Estimates for ideal, clean interfaces

{"formula": "orthorhombic Cu2GeTe3(010)/tetragonal Y2BiO2(103)", "xc": "ML-predicted r2SCAN+rVV10", "work of separation [J/m²]": 0.7}
{"formula": "tetragonal Pd4Se(001)/hexagonal LaCu2(0001)", "xc": "ML-predicted r2SCAN+rVV10", "work of separation [J/m²]": 3.7}